# ML estimates for known or invented materials (not first-principles results)

Fm3̄m LiF(100)/Fm3̄m RbF(100) interface by ML-r2SCAN+rVV10 with HSE06 band edges → CBO (film relative to the substrate) 3.32 eV
P3̄m1 La₂O₃(0001)/R3̄m NaHoS₂(0001) interface by ML-r2SCAN+rVV10 with HSE06 band edges (remark: 4f levels left out) → CBO (film relative to the substrate) 0.78 eV
P6₃/mmc LiNbO₂(0001)/Pmc2₁ ScAlN₂(010) [wurtzite (10-10)] interface by ML-r2SCAN+rVV10 with HSE06 band edges → CBO (film relative to the substrate) -0.23 eV
P3̄m1 BaMg₂Bi₂(0001)/P3̄m1 HfS₂(0001) interface by ML-r2SCAN+rVV10 with HSE06 band edges → CBO (film relative to the substrate) 0.74 eV